Machine-learning estimates, not calculations

crystal	symmetry	system	theory	migration barrier [eV]
ZrO<sub>2</sub>	No. 137	diffusion of interstitial tantalum, tetragonal, net charge +5	ML-estimated r²SCAN	2.59
ZnTe	-	zinc-vacancy-assisted migration of zinc-site silicon, doubly negative	surrogate HSE	1.77
Al<sub>2</sub>O<sub>3</sub>	No. 12	diffusion of interstitial chromium, θ-phase, doubly positive	ML-predicted r²SCAN	0.71
CoSi<sub>2</sub>	No. 225	silicon-vacancy-assisted migration of silicon-site cadmium, fluorite-type	ML-predicted r²SCAN	1.99